None of the values below was calculated or measured; each is a machine-learned estimate of what the named method would yield. Some random noise has been added.

As for the F_O substitutional defect in the first coordination shell of the Ru_Ti substitutional defect in SrTiO3, the neutral-pair binding energy (positive when the pair is more stable than its separate neutral parts) with ML-predicted HSE06 comes out at about 2.72 eV.
In the case of the Ni-on-Al substitution with Cu at an interstitial site as its nearest neighbour in zinc-blende AlAs (remark: all defects neutral), the defect-defect binding energy from ML-predicted HSE06 is 0.81 eV.
We consider the first-neighbour pair formed by a single La atom replacing Al and one P atom in place of a host Al atom in zinc-blende AlAs, for which the ML-predicted HSE06 binding energy (drop in energy from two distant neutral defects to one neutral pair) is 0.3 eV.
Density functional theory with ML-predicted HSE06 puts the pairwise binding energy for the B-on-Zn substitution directly beside one Li atom in an interstitial position in wurtzite ZnO (remark: all defects neutral) at 1.07 eV.
As for Bi on the Hf sublattice directly beside a single Co interstitial in HfO2 (Pca21) (remark: all defects neutral), the defect-pair binding energy with ML-predicted HSE06 comes out at 1.6 eV.
The ML-predicted HSE06 result for the association energy (energy released on pairing, with all species neutral) of BeO (P63mc) with interstitial Pd sitting right next to Si on the Be sublattice is 1.0 eV.
For a system consisting of one Be atom in place of a host Mo atom next to a single Nb atom replacing Mo in bulk 2H-MoS2, the ML-predicted HSE06 association energy (energy released on pairing, with all species neutral) is 0.6 eV.
The ML-predicted HSE06 pair binding strength (energy by which the neutral pair lies below its separate neutral constituents) for the nearest-neighbour configuration of Mg on the Sn sublattice and S at a site normally held by O in SnO is 0.4 eV.
For reference, the ML-predicted HSE06 pair binding energy (neutral charge states, negative if unbound) for one As atom in place of a host Te atom in the first coordination shell of one P atom in place of a host Te atom in zinc-blende ZnTe is 0.2 eV.
The association energy (energy released on pairing, with all species neutral) for the nearest-neighbour pair of Ru at an interstitial site and a single Ge atom replacing Ga in GaSb (F-43m), according to ML-predicted HSE06, is 0.40 eV.
System: Se on the C sublattice in the first coordination shell of the Zr interstitial in SiC (F-43m) (remark: all defects neutral); functional: ML-predicted HSE06; pair binding energy: -0.3 eV.
ML-predicted HSE06 puts the pair binding energy (energy of the isolated neutral defects minus that of the neutral pair) for the nearest-neighbour pair of an adsorbed Ni atom and Sc substituting for W in monolayer WSe2 at about 2.2 eV.
With ML-predicted HSE06, the pair binding strength (energy by which the neutral pair lies below its separate neutral constituents) for a pair of adjacent defects in monolayer MoSe2 comprising a single Ti adatom and a vacancy left by a missing Mo atom is 6.56 eV.
Estimated pair binding energy (neutral charge states, negative if unbound) for the nearest-neighbour pair of Se on the P sublattice and an interstitial Cu atom in zinc-blende GaP (ML-predicted HSE06): 0.23 eV.
The value we adopt for the ML-predicted HSE06 neutral-pair binding energy of one Ru atom in an interstitial position as a nearest neighbour of a single O interstitial in HfSiO4 (I41/amd) is 4.2 eV.
If you need the binding energy (separated minus paired, all defects neutral) for a complex of one Zn atom in an interstitial position and H at an interstitial site at nearest-neighbour separation in TiO2 (I41/amd), ML-predicted HSE06 gives 0.40 eV.
